Surrogate-model predictions

## SiC (P63mc), In migration by the vacancy mechanism, 4H, on C's site, paired with a vacancy of C, charge +1
estimated HSE06 results
kinetic barrier to long-range diffusion: 6.48 eV